Output of a DFT surrogate for materials that may not exist.

According to an ML model of the study of adsorption in HSE06 (starting from r2SCAN's structures), the (010) surface of SrAl2ZrO6 [C2/c, No. 15] has an adsorption energy of F by HSE06 of 0.99 eV.
According to ML-PBEsol, RbLuYSbO6 [C2, No. 5] has a shear modulus of 30.5 GPa.
At the ML-HSE06 + spin-orbit coupling level, an InAlP (In fraction 0.1875)/InAlAs (In fraction 0.5) heterostructure, strained to MgS0.875Se0.125 (001) (remark: this method failed a lab check) shows a hole barrier from the first layer into the second of -0.73 eV.
According to an ML model of a dielectric-dependent hybrid + spin-orbit coupling, a β-AlGaO3/β-Al1.5In0.25Ga0.25O3 heterostructure, strained to β-Al0.25Ga1.75O3 (−201) (remark: this method failed a lab check) has a hole barrier from the first layer into the second of -0.02 eV.
At the ML-r2SCAN level, La3YSc2Rh [P-3m1, No. 164] shows an energy of formation of -0.20 eV/atom.
According to ML-r2SCAN, the (010) surface of Np2USn3Se3 [Cm, No. 8] has a work function of 3.73 eV.
At the ML-r2SCAN+U level, NiInF6 [P-1, No. 2] (at 300 K) shows an isotopically pure lattice thermal conductivity of 5.4 W/(m K).
According to ML-r2SCAN+rVV10, amorphous Se0.56As0.34Si0.1 (remark: a learned potential made the glass) has a density of 4.05 g/cm³.
At the ML-r2SCAN+rVV10 level, BL NbCuTe4 (remark: this method failed a lab check) shows a work of separation of 0.360 J/m².
According to ML-r2SCAN with HSE06 band edges, the α-Ga2O3(0001)/dysprosium interface (remark: this method failed a lab check; 4f levels left out) has an electron barrier of -0.01 eV.
According to ML-r2SCANh, kesterite Ag2ZnGeSe4 (remark: without LO-TO splitting) has a top optical phonon of 267 cm-1.
According to ML-r2SCAN+rVV10 with HSE06 band edges, Co2FeAl(110) [Fm-3m] on a potassium hexachloroplumbate (100) [Fm-3m] substrate (remark: this method failed a lab check) has an electron barrier of 0.25 eV.